| Compound | Space group | Method | Result |
|---|---|---|---|
| Al2Rh3Au2 | P-62m | ML-r²SCAN | plasmonic quality factor −ε_1/ε_2 at 633 nm 0.29 |
| ScCo2Cu4 | I4/mmm | ML-r²SCAN | elastic constant C44 59.6 GPa |
| RhVNb2 | P4/mmm | ML-r²SCAN | best-axis ρλ 8.8 ×10⁻¹⁶ Ω m² |
| TiFe4Al | F-43m | ML-r²SCAN | bare intraband plasma frequency ħω_p 3.42 eV |